The As–Ti antisite pair in hexagonal TiAs [P63/mmc, hexagonal] (charge: 0) was studied in ML-r2SCAN, where its defect formation energy E_form of a closely spaced antisite pair equals 6.8 eV.
Os(0001) in contact with PbF2(111) was studied in ML-r2SCAN+rVV10 (remark: this method failed a lab check), where its ideal work of separation equals 0.9 J m-2.
the Ru host with Nb solute at T = 600 K was studied in ML-r2SCAN, where its GB segregation free energy equals -0.3 eV.
Li in W at 400 K was studied in ML-r2SCAN, where its GB segregation free energy equals -0.9 eV.